Surrogate-model predictions

We ran estimated r2SCAN+rVV10 on a TiN(001) coating on RuO2(110) (remark: this method has passed no lab check, and failed one on pairs that react) and found that its work of separation is 2.69 J/m².

When tetragonal Ba2CaWO6(110) grown on rhombohedral Ba2BiSbO6(01-12) is calculated with estimated r2SCAN+rVV10, the work of separation is 1.43 J/m².

We ran estimated r2SCAN+rVV10 on cubic PbTe(100) grown on half-Heusler DyNiSb(100) and found that its work of separation is 1.44 J/m².

When body-centered tetragonal In(101) grown on orthorhombic InVO4(011) is calculated with estimated r2SCAN+rVV10 (remark: this method failed a lab check: work of separation), the work of separation is 0.85 J/m².

We ran estimated r2SCAN+rVV10 on Pm-3m HfIr3(111) on Pnna BiTaO4(010) (remark: this method failed a lab check: work of separation) and found that its work of separation is 1.51 J/m².

When hexagonal LaCu2(10-11) grown on rhombohedral RbTbSe2(0001) is calculated with estimated r2SCAN+rVV10 (remark: this method failed a lab check: work of separation), the work of separation is 0.42 J/m².

When monoclinic HfTe3(001) grown on hexagonal Ru(0001) is calculated with estimated r2SCAN+rVV10, the work of separation is 1.84 J/m².

When cubic Ba2MgWO6(100) grown on tetragonal Sr2TiO4(001) is calculated with estimated r2SCAN+rVV10, the work of separation is 2.77 J/m².

We ran estimated r2SCAN+rVV10 on Pa-3 MgTe2(100) on Pnnm FeSe2(010) and found that its work of separation is 0.43 J/m².

We ran estimated r2SCAN+rVV10 on tetragonal TiAlN2(001) [rock salt (100)] grown on body-centered tetragonal In(110) and found that its work of separation is 1.29 J/m².

We ran estimated r2SCAN+rVV10 on Fd-3m LuIr2(111) on P3121 BeF2(10-10) (remark: this method failed a lab check: work of separation) and found that its work of separation is 1.61 J/m².

We ran estimated r2SCAN+rVV10 on tetragonal NbP(101) grown on NaCl-type NdTe(100) and found that its work of separation is 2.02 J/m².

When rutile IrO2(110) grown on cubic CdSe(110) is calculated with estimated r2SCAN+rVV10 (remark: this method failed a lab check: work of separation), the work of separation is 1 J/m².

When Fm-3m YP(100) on Fm-3m Ar(110) is calculated with estimated r2SCAN+rVV10 (remark: this method failed a lab check: work of separation), the work of separation is 0.13 J/m².

When orthorhombic PtSi(011) grown on tetragonal HfH2(101) is calculated with estimated r2SCAN+rVV10, the work of separation is 2.52 J/m².

When cubic BaZrO3(100) grown on rhombohedral RbHoS2(0001) is calculated with estimated r2SCAN+rVV10, the work of separation is 0.38 J/m².

When tetragonal SrGa4(112) grown on cubic GaN(100) is calculated with estimated r2SCAN+rVV10 (remark: this method failed a lab check: work of separation), the work of separation is 3.1 J/m².

When Cu(111) on MoSi2(110) (molybdenum disilicide structure) is calculated with estimated r2SCAN+rVV10 (remark: this method has passed no lab check, and failed one on pairs that react), the work of separation is 3.29 J/m².

We ran estimated r2SCAN+rVV10 on an In(101) coating on K-terminated KMgF3(001) (remark: this method failed a lab check: a work of adhesion's change between two substrates) and found that its work of separation is 0.27 J/m².

We ran estimated r2SCAN+rVV10 on cubic LuMg(110) grown on trigonal Ti6O(0001) and found that its work of separation is 3.21 J/m².

When hexagonal Pt2B(0001) grown on hexagonal MgB2(10-11) is calculated with estimated r2SCAN+rVV10, the work of separation is 3.29 J/m².

When Pmc21 AlGaN2(010) [wurtzite (10-10)] on R-3m RbDyS2(0001) is calculated with estimated r2SCAN+rVV10, the work of separation is 0.32 J/m².

We ran estimated r2SCAN+rVV10 on a Cu(111) coating on ZnWO4(010) (remark: this method failed a lab check: a work of adhesion's change between two substrates) and found that its work of separation is 0.75 J/m².

We ran estimated r2SCAN+rVV10 on MAX-phase Ti2AlN(0001) grown on anti-ThCr2Si2-type Gd2BiO2(103) and found that its work of separation is 3.17 J/m².

We ran estimated r2SCAN+rVV10 on P63mc InN(11-20) on I-42d CdSnP2(100) and found that its work of separation is 1.33 J/m².

We ran estimated r2SCAN+rVV10 on trigonal Ta2C(10-10) grown on monoclinic Nb2O5(001) (remark: this method failed a lab check: work of separation) and found that its work of separation is 3.53 J/m².

We ran estimated r2SCAN+rVV10 on cubic Laves phase ScNi2(111) grown on cubic Fe(111) and found that its work of separation is 3.95 J/m².

We ran estimated r2SCAN+rVV10 on D03 LaMg3(110) grown on orthorhombic LaCrO3(100) (remark: this method failed a lab check: work of separation) and found that its work of separation is 2.11 J/m².

We ran estimated r2SCAN+rVV10 on cubic GaAs(110) grown on TiSi2-type RuAl2(001) and found that its work of separation is 1.65 J/m².

We ran estimated r2SCAN+rVV10 on Pt(001) on SnO2(100) (rutile structure) (remark: this method failed a lab check: a work of adhesion's change between two substrates) and found that its work of separation is 1.76 J/m².

When rhombohedral Pt3Te4(0001) grown on orthorhombic MgGeN2(100) is calculated with estimated r2SCAN+rVV10 (remark: this method failed a lab check: work of separation), the work of separation is 0.71 J/m².

When hexagonal Be(0001) grown on tetragonal Ta2Si(101) is calculated with estimated r2SCAN+rVV10, the work of separation is 3.65 J/m².